Output of a DFT surrogate for real and hypothetical materials (not simulated directly)

When the (1 0 2) tetragonal SbCuOTi surface in P4/nmm, tetragonal is calculated with ML-r²SCAN, the E_surf is 0.57 J m⁻².

We ran ML-r²SCAN on rhombohedral Na23Ba6Ag in R-3, rhombohedral and found that its unscreened plasma frequency is 2.32 eV.

When monoclinic Ca2Co2Si2C in C2/m, monoclinic is calculated with ML-r²SCAN, the predicted energy band gap is 0.00 eV.

When monoclinic HfScAlNi3O8 in Cc, monoclinic is calculated with ML-r²SCAN, the r2SCAN electronic dielectric constant is 4.54.

We ran ML-r²SCAN on orthorhombic ordered Na1.5Li0.5HfTe0.75Se2.25 in C2221, orthorhombic and found that its mh is 0.69 mₑ.

When the (111) surface of Rb3PS3 in P213 is calculated with ML-r2SCAN+rVV10, the VBM depth below vacuum is 3.41 eV.

We ran an ML model of a dielectric-dependent hybrid+SOC on La0.5Y0.5Al0.75In0.25O3/NaSbO3 on SrTiO3(001) (remark: this method failed a lab check) and found that its VBM of La0.5Y0.5Al0.75In0.25O3 relative to NaSbO3 is 0.53 eV.

When the (10-10) trigonal La2TeO6 surface in P31c, trigonal is calculated with ML-r²SCAN, the VBM depth below vacuum is 5.81 eV.

When Mn2ZrS4 in P4122 is calculated with ML-r²SCAN, the average electron effective mass is 0.53 mₑ.

When rhombohedral Sc2PbP in R-3m, rhombohedral is calculated with ML-PBEsol+SOC, the room-temperature resistivity is 21.3 micro-ohm cm.

We ran ML-r2SCAN0 on tetragonal AgBiF4 in I41/amd, tetragonal and found that its static relative permittivity is 22.1.

We ran ML-r²SCAN on orthorhombic CaUO4 in Pnma, orthorhombic and found that its modulus of rigidity (G) is 55 GPa.

When β-Al1.25In0.5Ga0.25O3/β-Al0.75Ga1.25O3 on β-Al0.75In0.25GaO3(010) is calculated with an ML model of a dielectric-dependent hybrid+SOC (remark: this method failed a lab check), the CBM of β-Al0.75Ga1.25O3 relative to β-Al1.25In0.5Ga0.25O3 is 0.38 eV.

We ran ML-r2SCAN+rVV10 on the Sb(01-12)–ML ZrS3 interface and found that its unrelaxed work of separation W_sep is 0.34 J m⁻².

When Ir and Sn on each other's sites in LaIrSn3 in I4mm (charge: 0) is calculated with ML-r²SCAN, the total energy change on exchanging the positions of two nearby atoms is 1.95 eV.

We ran ML-r²SCAN on hexagonal V4SiB3 in P63/mmc, hexagonal and found that its formation energy is -0.71 eV/atom.

When Nb on Mo's site in Sr3MoO6 in R-3 is calculated with an ML model of the study of a defect (r2SCAN, against HSE06's band edges, with one trapped carrier's self-interaction removed) (remark: further charges may be stable), the defect formation energy at mid-gap under the most favorable growth conditions is 0.84 eV.

When orthorhombic Ni7GeAs2 in Pnma, orthorhombic is calculated with ML-r²SCAN, the bulk modulus B is 183 GPa.

When the (0 1 0) monoclinic Mg2AlSbN4 surface in Pc, monoclinic is calculated with ML-r2SCAN+rVV10, the VBM depth below vacuum is 5.09 eV.

We ran ML-r2SCAN+rVV10 on orthorhombic C2H2BrN3 in Pca21, orthorhombic and found that its modulus of rigidity (G) is 7.5 GPa.

We ran ML-r2SCAN+rVV10 on a dilute Pt impurity in rhombohedral Sb in R-3m, rhombohedral and found that its ΔH_sol (elemental solute reference) is 0.11 eV.

When InTiN2 in P4/nmm is calculated with ML-r²SCAN (remark: without LO-TO splitting), the highest optical phonon frequency at Γ is 737 cm^-1.

We ran ML-HSE06 with spin-orbit coupling where it matters, averaged at 300 K, over all directions on tetragonal NaCa2SbO in P4/mmm, tetragonal and found that its avg. mh* at the HSE06 level is 0.200 mₑ.

We ran ML-r2SCAN+rVV10 on the monoclinic TaSb2(001)/zinc-blende AlSb(110) interface (remark: this method failed a lab check) and found that its interface separation energy is 1.73 J m⁻².